Calculated results with some random noise added

approximate DFT-HSE06 run on wurtzite gallium mononitride [#186], defect pair of substitutional carbon on the gallium site and substitutional carbon on the nitrogen site finished: pairing energy for (C_Ga–C_N)[0] from C_Ga[+] + C_N[-] (> 0 is attractive) = 2.07 eV
approximate DFT-HSE06 run on InGaZnO4 (indium gallium zinc oxide) [#10], defect pair of substitutional magnesium on the zinc site and fluorine in an interstitial position, an ordered alloy (remark: Mg_Zn–F_i can rearrange into a lower defect; F_i can rearrange into a lower defect) finished: pairing energy for Fermi energy at the conduction band edge (> 0 is attractive) = 0.33 eV
approximate DFT-HSE06 run on diamond cubic elemental silicon, defect pair of a substitutional indium atom and nickel in an interstitial position finished: pairing energy for neutral pair from neutral constituents (> 0 is attractive) = 1.08 eV
approximate DFT-HSE06 run on zinc blende gallium monoarsenide, defect pair of antisite gallium on the arsenic sublattice and antisite gallium on the arsenic sublattice finished: pairing energy for (Ga_As–Ga_As)[0] from Ga_As[0] + Ga_As[0] (> 0 is attractive) = 0.76 eV